## a-SiO2/TlO_x/a-HfO2 (10.9×10¹⁴ Tl atoms/cm² in the interlayer)
ML-DFT (r2SCAN) results
remark: a learned potential made the glass; this method failed a lab check; the HfO2 is largely crystalline
ΔV_th: -1.16 V